Estimates for ideal, clean interfaces

Formula & Functional & Remark & Result \\
\hline
I4/mmm Ca4As2O(001) on P4/mmm TlAlF4(001) & surrogate r2SCAN+rVV10 & - & work per unit area to separate the interface into two free surfaces 0.54 J/m2 \\
P4/nmm Bi$_2$OS$_2$(001)/P4$_2$/mnm TiO$_2$(110) interface & surrogate r2SCAN+rVV10 & - & work per unit area to separate the interface into two free surfaces 0.47 J/m2 \\
Cd(0001)/MgO(001) (rock salt structure) & surrogate r2SCAN+rVV10 & this method failed a lab check: a work of adhesion's change between two substrates & reversible work per unit area to separate the interface into two free surfaces 0.45 J/m2 \\
W(110)/IrO$_2$(110) (rutile structure) & surrogate r2SCAN+rVV10 & this method has passed no lab check, and failed one on pairs that react & reversible work per unit area to separate the interface into two free surfaces 4.22 J/m2 \\
I4$_1$/amd Zr$_9$S$_2$(001)/P2$_1$3 RuGe(100) interface & surrogate r2SCAN+rVV10 & this method failed a lab check: work of separation & work per unit area to separate the interface into two free surfaces 4.27 J/m2 \\
Be(0001)/KTaO$_3$(110) (cubic perovskite structure) & surrogate r2SCAN+rVV10 & this method failed a lab check: a work of adhesion's change between two substrates & reversible work per unit area to separate the interface into two free surfaces 0.97 J/m2 \\
P63/mmc Be(0001) on F-43m GaSb(110) & surrogate r2SCAN+rVV10 & this method failed a lab check: work of separation & work per unit area to separate the interface into two free surfaces 1.18 J/m2 \\
P-6m2 MoC(10-10)/P6$_3$/mmc CuScO$_2$(11-20) interface & surrogate r2SCAN+rVV10 & this method failed a lab check: work of separation & work per unit area to separate the interface into two free surfaces 1.51 J/m2 \\
CuAu(101)/TaSi$_2$(0001) (C40 structure) & surrogate r2SCAN+rVV10 & this method has passed no lab check, and failed one on pairs that react & reversible work per unit area to separate the interface into two free surfaces 3.14 J/m2 \\
Im-3m Mo(100)/P6/mmm LaCu$_2$(0001) interface & surrogate r2SCAN+rVV10 & - & work per unit area to separate the interface into two free surfaces 3.78 J/m2 \\
Pm-3m ScRh$_3$(111)/P3$_1$21 GaAsO$_4$(01-12) interface & surrogate r2SCAN+rVV10 & this method failed a lab check: work of separation & work per unit area to separate the interface into two free surfaces 2.02 J/m2 \\
P4/mmm TiAlN$_2$(110) [rock salt (100)]/Fm-3m Ac(100) interface & surrogate r2SCAN+rVV10 & - & work per unit area to separate the interface into two free surfaces 1.42 J/m2 \\